Surrogate-model predictions

At the estimated HSE06 hybrid DFT level, the sodium-vacancy pair (Na$_{Si}$–Va$_{Si}$) in 4H-SiC in P6$_{3}$mc, no. 186 (remark: shallow levels aren't counted) shows a transition level above valence band (-1/-2) of 2.03 eV.
At the ML-estimated HSE06 hybrid DFT level, the niobium-zirconium pair (Nb$_{Hf}$–Zr$_{Hf}$) in monoclinic HfO$_{2}$ in P2$_{1}$/c, no. 14 (remark: shallow levels aren't counted) shows a transition level above valence band (+1/0) of 3.75 eV.
According to ML-predicted HSE06 hybrid DFT, the potassium-vacancy pair (K$_{Al}$–Va$_{O}$) in corundum (Al$_{2}$O$_{3}$) (remark: shallow levels aren't counted) has a transition level above valence band (-1/-2) of 5.72 eV.
At the surrogate HSE06 hybrid DFT level, C on O's site next to N on O's site in beta-Ga2O3 in C2/m (remark: shallow levels aren't counted) shows a transition level above valence band (+5/+4) of 0.65 eV.
According to ML-HSE06 hybrid DFT, the iron-niobium pair (Fe$_{Si}$–Nb$_{Si}$) in alpha-quartz SiO$_{2}$ (remark: shallow levels aren't counted) has a transition level above valence band (-1/-2) of 6.9 eV.
According to ML-HSE06 hybrid DFT, the antimony-silicon pair (Sb$_{Ga}$–Si$_{Ga}$) in CuAu-type InGaAs$_{2}$ (ordered alloy) (remark: shallow levels aren't counted) has a transition level above valence band (+3/+1) of 0.57 eV.
At the ML-estimated HSE06 hybrid DFT level, the arsenic-chlorine pair (As$_{O}$–Cl$_{i}$) in bixbyite In$_{2}$O$_{3}$ in Ia$\bar{3}$, no. 206 (remark: shallow levels aren't counted) shows a transition level above valence band (+2/0) of 1.68 eV.
At the ML-predicted HSE06 hybrid DFT level, Be on Ga's site next to P on Ga's site in zinc-blende GaAs in F-43m (remark: shallow levels aren't counted) shows a transition level above valence band (0/-1) of 1.11 eV.